Note: every value here is a machine-learned estimate of the named method's result; none was calculated or measured. Some random noise has been added.

Method: ML-predicted r2SCAN; property: best-site segregation energy; structure: the Li interstitial where Re (hcp) meets Ge(110) (remark: an idealized interface); value: about -0.53 eV.
The entry for the Ge-on-Si substitution at the Si(110) face beneath a layer of W (remark: an idealized interface) records the ML-predicted r2SCAN dopant segregation energy (best interface site relative to the semiconductor interior, negative if the interface is preferred) as about 0.2 eV.
Density functional theory with ML-predicted r2SCAN puts the best-site segregation energy (interface minus semiconductor interior) for substitutional B at the Ge(111) face beneath a layer of Cr (bcc) (remark: an idealized interface) at -0.6 eV.
Going by ML-predicted r2SCAN, the dopant segregation energy for the Nb_i defect where BaSi6 meets Si(001) (remark: an idealized interface) should be -1.3 eV.
ML-predicted r2SCAN segregation energy (dopant energy at the best interface site minus that inside the semiconductor) for a single S atom replacing Si at the interface of Si(001) with an overlayer of amorphous Nb2O5 (remark: an idealized interface; a learned potential made the glass): -3.0 eV.
In the case of a substitutional N atom at the plane of contact between NbCr2 and Si(111) (remark: an idealized interface), the solute segregation energy (energy with the dopant at its preferred interface site less that with it in the semiconductor) from ML-predicted r2SCAN is -2.2 eV.
In this work, the best-site segregation energy for a substitutional Sn atom where Y5Ge3 meets Si(001) (remark: an idealized interface) at the ML-predicted r2SCAN level is -0.26 eV.
If you need the minimum segregation energy (interface minus semiconductor interior, at the most favourable site) for the Pd2Ge/Si(111) interface with substitutional P on the Si site (remark: an idealized interface), ML-predicted r2SCAN gives -0.76 eV.
The value we adopt for the ML-predicted r2SCAN interface segregation energy (lowest-energy interface site minus semiconductor bulk site) of Cr on Ge(111) with interstitial O at the interface (remark: an idealized interface) is about -0.8 eV.
Result for Si occupying one Ge site at the boundary between Ge(110) and a film of ZrSi2 (remark: an idealized interface), ML-predicted r2SCAN level, bulk-to-interface segregation energy: 0.12 eV.
This section concerns a single B interstitial sitting between the IrO2 film and the SiGe(001) surface (remark: an idealized interface), whose bulk-to-interface transfer energy (dopant energy at the best interface site minus that in the semiconductor) in ML-predicted r2SCAN is -5.7 eV.
